Values estimated by a neural network for known or invented materials (not simulated directly):

CrFe(SO4)2 (space group P-1)
functional: ML-r2SCAN+U
volume dependence of the magnetic moment, ∂ln m/∂ln V: 0.05

MnPd₉Sb₂ (space group P4/mmm)
functional: ML-r²SCAN
volume dependence of the magnetic moment, ∂ln m/∂ln V: 0.18

MnFe7Te7Pd32Se (space group P4mm)
functional: ML-r²SCAN
volume dependence of the magnetic moment, ∂ln m/∂ln V: 0.22